# Values estimated by a neural network for real and hypothetical materials (not simulated directly)

Crystal; Functional; Remark; Result
AlAs0.75Sb0.25–In0.9375Ga0.0625As0.1875P0.8125 heterointerface, coherently strained to (001)-oriented GaAs; ML-HSE06+SOC; this method failed a lab check; VBO (AlAs0.75Sb0.25 − In0.9375Ga0.0625As0.1875P0.8125) 0.14 eV
InAs0.875Sb0.125/In0.25Al0.625Ga0.125As0.375Sb0.625 on InP(001); ML-HSE06+SOC; this method failed a lab check; VBO (InAs0.875Sb0.125 − In0.25Al0.625Ga0.125As0.375Sb0.625) -0.04 eV
MgS0.1875Se0.8125–InAs0.625P0.375 heterointerface, coherently strained to (001)-oriented GaAs; ML-HSE06+SOC; this method failed a lab check; VBO (MgS0.1875Se0.8125 − InAs0.625P0.375) -1.89 eV
AlAs0.875P0.125/GaAs0.625Sb0.375 on GaAs(110); ML-HSE06+SOC; this method failed a lab check; VBO (AlAs0.875P0.125 − GaAs0.625Sb0.375) -1.23 eV
Hg0.625Zn0.375Se–GaSb heterointerface, coherently strained to (001)-oriented GaSb; ML-HSE06+SOC; this method failed a lab check; VBO (Hg0.625Zn0.375Se − GaSb) -0.80 eV
Al0.5Ga0.5Sb–Al0.8125Ga0.1875N heterointerface, coherently strained to (0001)-oriented GaN; ML-HSE06+SOC; this method failed a lab check; VBO (Al0.5Ga0.5Sb − Al0.8125Ga0.1875N) 2.39 eV
In0.75Al0.25P–AlAs0.5625P0.4375 heterointerface, coherently strained to (001)-oriented GaAs; ML-HSE06+SOC; this method failed a lab check; VBO (In0.75Al0.25P − AlAs0.5625P0.4375) 0.18 eV
AlAs0.5P0.5–InP heterointerface, coherently strained to (001)-oriented InP; ML-HSE06+SOC; this method failed a lab check; VBO (AlAs0.5P0.5 − InP) -0.01 eV
In0.5Ga0.5As0.9375Sb0.0625–Zn0.25Mg0.75Se0.75Te0.25 heterointerface, coherently strained to (001)-oriented InP; ML-HSE06+SOC; this method failed a lab check; VBO (In0.5Ga0.5As0.9375Sb0.0625 − Zn0.25Mg0.75Se0.75Te0.25) 1.09 eV
In0.3125Ga0.6875As0.375Sb0.625–InAs heterointerface, coherently strained to (001)-oriented AlSb; ML-HSE06+SOC; this method failed a lab check; VBO (In0.3125Ga0.6875As0.375Sb0.625 − InAs) 0.43 eV
In0.5625Al0.4375As–AlSb heterointerface, coherently strained to (001)-oriented InP; ML-HSE06+SOC; this method failed a lab check; VBO (In0.5625Al0.4375As − AlSb) -0.71 eV
Al0.125Ga0.875As/In0.375Ga0.625P on Hg0.4375Mg0.5625S(110); ML-HSE06+SOC; this method failed a lab check; VBO (Al0.125Ga0.875As − In0.375Ga0.625P) 0.35 eV